formula, functional, contact potential [eV]
Ru(10-10) [P6_3/mmc] deposited on In(001) [I4/mmm], ML-r²SCAN+rVV10, 0.83